Machine-learning estimates:

crystal & symmetry & case & theory & remark & result \\
\hline
hexagonal perovskite Ba$_{5}$Ta$_{4}$O$_{15}$ & - & substitutional Co on the Ba site & ML-r2SCAN with HSE06 band edges & further charges may be stable & E(0/-) - E$_{VBM}$ 3.53 eV \\
MnIn4ZnS8 & R3m & - & ML-r2SCAN & without LO-TO splitting & highest Γ-point phonon frequency 358 cm-1 \\
Mo3Os on Si(001), with segregated In & - & - & ML-r2SCAN with HSE06 band edges & this method failed a lab check & n-type barrier height 0.54 eV \\
Li4 Nb1 O4 & P2/c & neutral vacant O site, O-rich & ML-r2SCAN & - & defect formation enthalpy ΔH$_{f}$ 6.16 eV \\